Machine-learning estimates, not calculations

ML-estimated HSE06 predicts that a nearest-neighbor pair of S in place of one O atom and a Ca atom occupying an In site in bixbyite In2O3 in Ia-3 has a neutral complex dissociation energy of 1.19 eV.
surrogate HSE06 hybrid DFT predicts that interstitial Cr next to interstitial vanadium (V, which isn't a vacancy) in wurtzite AlN in P63mc (remark: shallow levels aren't counted) has a trap level E_t − E_v (4+/3+) of 1.07 eV.
ML-predicted HSE06 gives Na at an interstitial site directly beside an extra C atom between lattice sites in rutile TiO2 (remark: shallow levels aren't counted) a position of the +3/+2 level above the VBM of 2.32 eV.
surrogate HSE06 gives Zn in place of one Al atom beside Ti replacing an Al atom in θ-Al2O3 in C2/m (remark: shallow levels aren't counted) a 0/-1 level below the conduction band minimum of 2.32 eV.
ML-HSE06 predicts that a complex of a P_O substitution and a K_i interstitial in monoclinic HfO2 has an energy gain upon P_O(-1) + K_i(-1) → P_O–K_i(-2) of 0.35 eV.
ML-predicted HSE06 predicts that a Co interstitial beside Ca at a Ga site in beta-Ga2O3 in C2/m has a binding energy for Ca_Ga(0) + Co_i(+2) → Ca_Ga–Co_i(+2) of 0.56 eV.
ML-HSE06 predicts that the Mg_Si substitutional defect as a nearest neighbour of C at a site normally held by N in β-Si3N4 (remark: shallow levels aren't counted) has a thermodynamic charge transition level (0/-1) from the valence band of 1.43 eV.
ML-estimated HSE06 gives the Te_Ge-Na_i pair in germanium (remark: shallow levels aren't counted) a (+3/+1) level measured from the valence band maximum of 0.41 eV.
estimated HSE06 gives the Ag_Si-Au_Si pair in silicon (remark: shallow levels aren't counted) a location of ε(0/-1) above the valence band edge of 0.69 eV.
ML-predicted HSE06 gives Sr on Sc's site next to Y on Sc's site in cubic Sc2O3 in Ia-3 (remark: shallow levels aren't counted) a (0/-1) level measured from the valence band maximum of 0.75 eV.
surrogate HSE06 gives C substituting for Ga directly beside one Br atom in place of a host As atom in CuAu-I ordered InGaAs2 in P-4m2 (an ordered alloy) (remark: shallow levels aren't counted) a E(+2/+1) − E_VBM of 0.28 eV.
ML-predicted HSE06 predicts that substitutional phosphorus on the silicon sublattice next to a Pt_Ge substitution in zinc-blende SiGe (an ordered alloy) has a binding energy (positive if they attract) (P_Si(+1) + Pt_Ge(-1) → P_Si–Pt_Ge(0)) of 0.73 eV.
estimated HSE06 predicts that a nearest-neighbor pair of Sr at a Ga site and Si substituting for Ga in wurtzite GaN (remark: shallow levels aren't counted) has a +1/0 charge-state transition energy above the VBM of 0.39 eV.
surrogate r2SCAN gives Ti atom at an interstitial site carrying total charge +3 in SiC in P63mc (4H) a migration barrier of 2.49 eV.
estimated HSE06 gives Be on Zr's site next to interstitial Na in monoclinic ZrO2 (remark: shallow levels aren't counted) a ε(+2/+1) referenced to the valence band edge of 0.54 eV.
ML-HSE06 predicts that Si on the Ge sublattice next to the Mg_Ge substitutional defect in tetragonal GeO2 (remark: shallow levels aren't counted) has a -1/-2 thermodynamic level (from VBM) of 1.3 eV.